According to ML-HSEsol, Li6La2ThSb9S5 (P-3) (remark: without LO-TO splitting) has an ω_max(Γ) of 422 cm⁻¹. At the ML-DFT-r2SCAN level, AuLa on amorphous HfSiO4 (remark: a learned potential made the glass; this method failed a lab check) shows an effective metal work function of 3.8 eV. According to an ML model of a dielectric-dependent hybrid with spin–orbit coupling, the β-Al0.25In0.5Ga1.25O3/β-Al0.75In0.25GaO3 interface (substrate: β-Ga2O3(−201)) (remark: this method failed a lab check) has a valence band offset ΔE_v (positive if lower in the second layer) of 0.3 eV. According to ML-DFT-r2SCAN, Mn3Au6S8 (R-3m, rhombohedral) has a G-modulus of 17 GPa. According to ML-DFT-r2SCAN, BaSrCr2Se2F2 (P2_1, monoclinic) (remark: without LO-TO splitting) has an ω_max(Γ) of 346 cm⁻¹. At the ML model of a dielectric-dependent hybrid with spin–orbit coupling level, the PbSn0.5Zr0.5O3/K0.5Ag0.5Ta0.75Sb0.25O3 interface (substrate: GdScO3(001)) (remark: this method failed a lab check) shows a valence band offset ΔE_v (positive if lower in the second layer) of 0.7 eV. According to ML-r2SCAN+U, Mn(SeO4)Cl (C2/c, monoclinic) has a predicted E_gap of 1.4 eV. According to ML-DFT-r2SCAN, the MgPd/Ga2AsP(110) contact has an interfacial energy σ of 0.7 J m-2.